CaLa₁₂Co₆ (Im3̄, #204) / ML-DFT-r2SCAN / plasma frequency: 1.88 eV
Zr₂Zn₃Al (R3̄m, #166) / ML-DFT-r2SCAN / plasma frequency: 3.59 eV
Ca3Sc2PdAs6 (C2/m) / ML-DFT-r2SCAN / plasma frequency: 2.89 eV
TaS5 (Cmcm) / ML-r2SCAN+D4, from the Fermi surface / ⟨ω_p⟩: 3.05 eV
TiV₂C₂ (R3̄m, #166) / ML-DFT-r2SCAN / Drude plasma frequency calculated with r2SCAN: 3.28 eV
CaCeMgSiSn (P4/mmm, #123) / ML-DFT-r2SCAN / plasma frequency: 2.03 eV
Sc₂FeGe (P2₁/m, #11) / ML-PBEsol, from the Fermi surface / ⟨ω_p⟩: 1.87 eV
La₈Ir₄Pd (C2/m, #12) / ML-DFT-r2SCAN / plasma frequency: 2.34 eV